ML estimates for known or invented materials

amorphous 18.3Nb$_{2}$O$_{5}$-34.3HfO$_{2}$-28.4TeO$_{2}$-18.9TiO$_{2}$ (mol%) | ML-r2SCAN with HSE06's shift (remark: a learned potential made the glass; this method failed a lab check) | predicted optical band gap (Tauc): 3.97 eV
a-Ca$_{0.57}$Zr$_{0.28}$Ga$_{0.15}$O$_{0.75}$N$_{0.404}$ | ML-r2SCAN with HSE06's shift (remark: a learned potential made the glass; this method failed a lab check) | predicted optical band gap (Tauc): 3.33 eV